However they are worded, all statements below give machine-learned estimates of the named method's results, not calculations or measurements. Some random noise has been added.

For the Ge2S2V complex in silicon, the total neutral-cluster binding energy expected from estimated HSE06 is 6.53 eV.
[estimated HSE06] The complex binding energy (sum of the two neutral formation energies minus that of the neutral pair) for a pair of adjacent defects in silicon comprising an extra H atom between lattice sites and an extra Nb atom between lattice sites is about 1.25 eV.
What does estimated HSE06 give for the neutral-pair binding energy of a defect pair in La2O3 (P-3m1) with an interstitial H atom next to interstitial S? 3.32 eV.
The value we adopt for the estimated HSE06 binding energy (cost of moving the two defects far apart, all species neutral) of one Y atom in place of a host Ge atom next to Hf on the Ge sublattice in SiGe, ordered as zinc blende (the real alloy is random) is 2.2 eV.
The table lists the estimated r2SCAN segregation energy (minimum dopant energy over interface sites minus its energy within the semiconductor) for the ErSi (CrB type)/SiGe(001) interface with As occupying one Si site (remark: an idealized interface) as about -2.1 eV.
Within the estimated r2SCAN+rVV10 approximation, the relaxed separation energy per unit area for the Cu(111)/YF3(010) (β-YF3 structure) boundary decorated with B at a coverage of 0.75 ML (remark: this method failed a lab check: a work of adhesion's change between two substrates) takes the value 0.5 J/m2.
Q: What is the estimated r2SCAN relaxed adhesion energy (work per area to split the interface, minimized over which surface keeps the impurity) for an interface holding 1.1e15 atoms/cm² of S between Ag(111) and MoO2(-101) (tugarinovite structure) (remark: not checked against measurements)? A: 0.1 J/m².
For the Cl_i defect sitting between the BaGe6 (relaxed from COD 4341768) film and the Si(110) surface (remark: an idealized interface), we find the estimated r2SCAN interfacial segregation energy (energy at the preferred interface site, taking the semiconductor interior as zero) to be -5.3 eV.
The estimated r2SCAN relaxed separation work for Cu(111) on Ti-ended TiB2(0001) (aluminium diboride structure) with 9.8 atoms of B per square nanometre between them (remark: not checked against measurements) is 3.6 J/m2.
The relaxed separation work obtained with estimated r2SCAN+rVV10 for an interface holding 10.9 O atoms per square nanometre between TiAl(101) and Al-ended V2AlC(0001) (211 MAX structure) (remark: this method has passed no lab check, and failed one on pairs that react) is about 1.1 J/m2.
